Estimates, from a fitted model

# ML-estimated longitudinal sound velocity [km/s]; ML-estimated total thermal conductivity [W/(m K)]
CuRh1.22Pt0.78Se4 is 3.97 1.79
ScCoSb is 5.2 4.63
PrAlIn is 4.44 13.2
Ca2Co4GeH2O10 is 6.1 2.33
Cs2Co3Se4 is 2.85 1.27
EuBr3 is 2.64 1.14
Sr2MnIrO6 is 5.6 2.43
K5Zn2Cl9 is 3.36 1.18
TiZnSb2Pt2 is 4.24 3.04
trigonal Ca0.8Sr0.2Ba2Sb2 [No. 164] is 3.29 1.00
Rb7MnAs3 is 2.65 0.75
YbCrAs3 is 4.19 3.19
GdSn1.25Ge0.75 is 3.76 14.2
Zn2SiH2S5 is 4.84 2.17
Fe2SeS4 is 6.2 4.85
K8Zn15.75Ag2.25Sb28 is 3.33 1.80
Zn0.1Mg1.9Si0.44Sn0.55Bi0.01 is 5.6 2.64
Zn0.98Mn0.02 is 4.29 72
Zr0.95P0.05 is 4.73 11.0
Mg2Si0.39Sn0.51Ge0.09Bi0.01 is 5.8 3.08
Ba0.42Ni4Sb5.45Sn6.55 is 4.29 21.7
Cu0.88Ag0.12InTe2 is 3.49 2.60
Gd5Sn7 is 3.67 9.2
Ag2S0.93Se0.07 [P21/c] is 3.02 0.300